Estimates, from a fitted model

compound | ML-estimated bulk modulus K [GPa]
Re2Br (rhenium bromide) (#194) 84
Ca3Cr3Ge2O16 90
GeB6 126
AlCr2C0.9N0.1 (#194) 155
Mn-Co compound Mn2Co 131
SO (sulphur monoxide) (#14) 9.4
MnGeZr (#62) 130
Zn0.96Hg0.04S0.963 (zinc mercury sulfide) 76
K0.95Rb0.05ClO4 20.4
GdTa8Mn4 188
GdBa0.06Co0.94O3 175
Cl4N (#221) 8.0
MgPdO2 (magnesium palladium oxide) 152
YbRhSi3 (ytterbium rhodium silicide) (#107) 120
TlFeF4 38.4
Ni-Mo-K compound Ni2Mo3K (#213) 107